Crystal	Space group	Functional	Remark	Result
MnK2Si2O6	Fdd2	ML-r2SCAN+U	-	max. atomic moment 4.1 μB
GaSi2O5	Pnma	ML-DFT (r2SCAN)	-	crystallographic density D_x 3.09 g/cm³
FeNb4	Immm	ML-DFT (r2SCAN)	-	spectral reflectance R(λ) at 650 nm 65.1 %
cubic TiW(110) [bcc (110)] contact on cubic BaTe(100)	-	ML-r2SCAN+rVV10 with HSE06 band edges	this method failed a lab check	p-type Schottky barrier height 2.01 eV